ML estimates for possibly hypothetical materials

With ML-r²SCAN+rVV10, we obtain for a-WO3-B2O3 (molar ratio 93:7) (remark: a learned potential made the glass) a volumetric mass density of 5.09 g/cm^3.
With ML-r²SCAN+rVV10, we obtain for amorphous Ta81Zr19 oxide (remark: a learned potential made the glass) a volumetric mass density of 7.25 g/cm^3.
Calculations on amorphous W74Co18B8 alloy with ML-DFT (r2SCAN) (remark: a learned potential made the glass) yield a volumetric mass density of 16.65 g/cm^3.
With ML-r²SCAN+rVV10, we obtain for amorphous Sn54Fe26Ga20 oxide (remark: a learned potential made the glass) a volumetric mass density of 6.11 g/cm^3.
With ML-r²SCAN+rVV10, we obtain for amorphous Ta81Ge19 oxide (remark: a learned potential made the glass) a volumetric mass density of 6.86 g/cm^3.
With ML-r²SCAN+rVV10, we obtain for a-La42Te23S18Se17 (remark: a learned potential made the glass) a volumetric mass density of 5.72 g/cm^3.
With ML-r²SCAN+rVV10, we obtain for a-In2O3–ZnO–GeO2 (42.9 mol% In2O3, 44.3 mol% ZnO, 12.9 mol% GeO2) (remark: a learned potential made the glass) a volumetric mass density of 6.35 g/cm^3.
With ML-r²SCAN+rVV10, we obtain for amorphous Si95Sr5 oxynitride with 19% N (remark: a learned potential made the glass) a volumetric mass density of 2.53 g/cm^3.